Formula; Space group; System; Theory; Remark; Result
Na7Bi7SbTeRh9; Imm2; -; ML-r2SCAN; -; rigidity modulus 29.7 GPa
Pd6GaGe; Imma; (031) surface; ML-r2SCAN; -; work function Φ 4.76 eV
monolayer GaS in contact with Ru (101̄0); -; -; ML-r²SCAN+rVV10 with HSE06 band edges; this method failed a lab check; Schottky barrier height for electrons 0.90 eV
a-Si₀.₆Na₀.₄O₁.₄; -; -; ML-r²SCAN with HSE06's shift; "a learned potential made the glass; this method failed a lab check"; predicted Tauc-plot optical bandgap 5.65 eV
Pb₄NpBr₆; Cm, monoclinic; -; ML-HSE06; -; predicted bandgap energy 1.23 eV
AuSr on amorphous SiO2; -; -; ML-r2SCAN; a learned potential made the glass; work of separation with slabs frozen at the interface geometry 1.84 J/m²
La₅Sb₂; C2/m, monoclinic; (001) facet; ML-r2SCAN; -; surface formation energy 0.74 J/m²
Zr₃Ta/a-SiO₂ gate stack; -; -; ML-r2SCAN; a learned potential made the glass; work of separation with slabs frozen at the interface geometry 3.16 J/m²
ordered Ga₀.₅Al₀.₅SiAs; P6₃mc, hexagonal; Li-for-Ga substitution, optimal growth conditions for forming the defect; ML-r²SCAN with HSE06 band edges; further charges may be stable; midgap formation energy 1.40 eV
TiV on amorphous SiO2; -; -; ML-r2SCAN; a learned potential made the glass; work of separation with slabs frozen at the interface geometry 3.12 J/m²
Mg₄RuO₅; C2/m, monoclinic; -; ML-r2SCAN; -; predicted bandgap energy 1.34 eV
Cd-doped hcp-Co at 550 K; -; -; ML-r2SCAN; -; intergranular segregation free energy -0.59 eV
amorphous La63Si25Sc6Y6 oxide; -; -; ML-HSE06; a learned potential made the glass; predicted band gap including tail states 5.28 eV
WPd₄Pt; P2/m, monoclinic; -; ML-r2SCAN; -; formation enthalpy -0.10 eV per atom
Hf2S5; P42/nmc; (102) surface; ML-r²SCAN+rVV10; -; work function Φ 5.11 eV
Zr₄N₅; Cmcm, orthorhombic; (021) facet; ML-r2SCAN; -; surface formation energy 1.61 J/m²
RbAlS₂; C2/c, monoclinic; temperature: 300; ML-r2SCAN; -; isotopically pure average lattice thermal conductivity at 300 K (r2SCAN, BTE) 1.82 W/(m K)
Sr2Pt4CuGe3; P4mm; -; ML-r2SCAN; -; bulk modulus K 110 GPa
Ca₂NiCrO₆; I4/m, tetragonal; (310) facet, from the bulk band edges; ML-r²SCAN+U; -; ionization energy 6.31 eV
Sr₄RhO₆; I4/mmm, tetragonal; -; ML-r2SCAN; -; bulk modulus K 113 GPa
P6₃/mmc Ta₄AlC₃ (0001)/P6₃/mmc InGaO₃ (0001) Schottky contact; -; -; ML-r²SCAN+rVV10 with HSE06 band edges; this method failed a lab check; Schottky barrier height for electrons -0.23 eV
CaRhB; Pnma, orthorhombic; -; ML-r2SCAN; -; rigidity modulus 38.2 GPa
La2CdO4; Pnma; (210) surface; ML-r2SCAN; -; ionization energy 5.05 eV
TiSb₂/Ge (100); -; -; ML-r2SCAN; -; interfacial energy γ 0.93 J/m²
OsRu; P6₃/mmc, hexagonal; -; ML-PBEsol; -; rigidity modulus 241 GPa
Ti3Al2B2; Cmmm; (001) surface; ML-PBEsol; -; work function Φ 4.08 eV
Mg(AsF6)F; P-1; -; ML-r2SCAN; without LO-TO splitting; highest phonon wavenumber at q = 0 (without LO–TO splitting) 755 cm⁻¹
a-Si₀.₅₉La₀.₃₆Ta₀.₀₅O₁.₈₄₅; -; -; ML-r2SCAN; a learned potential made the glass; form. energy -3.23 eV per atom
a-Si₀.₆₈Sc₀.₂₃Al₀.₀₅Ta₀.₀₄O₁.₈₈; -; -; ML-HSE06; a learned potential made the glass; predicted band gap including tail states 5.59 eV
In0.5625Al0.1875Ga0.25As/Al0.6875Ga0.3125Sb on GaSb(001); -; -; ML-HSE06 + SOC; this method failed a lab check; valence-band edge of the first layer above that of the second layer -0.27 eV
InOI; P4/nmm, tetragonal; -; ML-r²SCAN+rVV10; -; isotopically pure average lattice thermal conductivity at 300 K (r2SCAN, BTE) 4.6 W/(m K)
NiSc₄N₃; I4/mmm, tetragonal; (001) facet; ML-r2SCAN; -; surface formation energy 1.41 J/m²